Surrogate-model predictions

Task: estimate the ML-predicted HSE06 result for gallium on the silicon site paired with a Zn_Si substitution in zinc-blende SiGe (an ordered alloy).
Answer: charge-neutral pair binding energy 0.14 eV

Q: What does ML-predicted HSE06 give for a single Fe atom replacing Ga immediately neighbouring the Nb_Ga substitutional defect in wurtzite GaN in P63mc?
A: The complex binding energy with E_F at the valence band's top is 0.12 eV.

Q: What does ML-predicted HSE06 give for Li substituting for Hf next to an interstitial Li atom in monoclinic HfO2 in P21/c?
A: The association energy for Li_Hf(0) + Li_i(+1) → Li_Hf–Li_i(+1) is 0.87 eV.

Task: estimate the ML-predicted HSE06 result for a vacancy left by a missing Zn atom immediately neighbouring Ag substituting for Zn in wurtzite ZnO.
Answer: binding energy (positive if they attract) (Ag_Zn(0) + v_Zn(-2) → Ag_Zn–v_Zn(-2)) 0.56 eV

Task: estimate the ML-estimated HSE06 result for P on O's site next to interstitial Be in α-quartz GeO2 in P3121.
Answer: stabilization energy of the pair in P_O(+2) + Be_i(+2) → P_O–Be_i(+4) -1.46 eV

Task: estimate the ML-predicted HSE06 result for the nearest-neighbour pair of the Li-on-Si substitution and the C_i defect in silicon.
Answer: neutral complex dissociation energy 2.32 eV

Task: estimate the estimated HSE06 result for the Mn_i defect adjacent to Zr substituting for W in 2H-WS2.
Answer: fixed-charge binding energy for Zr_W(-2) + Mn_i(+2) → Zr_W–Mn_i(0) 2.16 eV

Q: What does estimated HSE06 give for Li on the In sublattice with the Sn_In substitutional defect as its nearest neighbour in InGaZnO4 in P2/m (an ordered alloy)?
A: The fixed-charge binding energy for Li_In(+1) + Sn_In(+1) → Li_In–Sn_In(+2) is -0.14 eV.

Task: estimate the ML-HSE06 result for the Sb-on-C substitution immediately neighbouring substitutional N on the C site in diamond (C).
Answer: association energy for N_C(+1) + Sb_C(+1) → N_C–Sb_C(+2) -0.23 eV

Task: estimate the ML-HSE06 result for chlorine at a silicon site paired with oxygen replacing a carbon atom in 4H-SiC.
Answer: fixed-charge binding energy (q = 0) 3.61 eV

Task: estimate the ML-HSE06 result for interstitial F directly beside a single Cu interstitial in α-quartz SiO2.
Answer: binding energy for Cu_i(-1) + F_i(-1) → Cu_i–F_i(-2) -0.33 eV

Task: estimate the ML-predicted HSE06 result for O at an interstitial site and a single Ca atom replacing In on neighbouring sites in bixbyite In2O3.
Answer: energy lowering upon pairing, Ca_In(-1) + O_i(+1) → Ca_In–O_i(0) 1.09 eV

Task: estimate the surrogate HSE06 result for substitutional Mn on the Hf site paired with Ga substituting for Hf at nearest-neighbour distance in HfSiO4 in I41/amd.
Answer: binding energy of the -3 complex -0.51 eV

Task: estimate the surrogate HSE06 result for Na replacing an Al atom next to Si replacing an Al atom in zinc-blende AlAs in F-43m.
Answer: energy gain upon Na_Al(-1) + Si_Al(+1) → Na_Al–Si_Al(0) 0.56 eV

Task: estimate the ML-predicted HSE06 result for the Al_Hf-V_O complex in Hf0.5Zr0.5O2 in hafnia's polar orthorhombic form, with Hf and Zr in alternate (001) planes.
Answer: fixed-charge binding energy (q = -1) 0.21 eV

Q: What does estimated HSE06 give for the Ga_Zr-N_i complex in monoclinic ZrO2?
A: The binding energy (Fermi level at mid-gap) is 0.97 eV.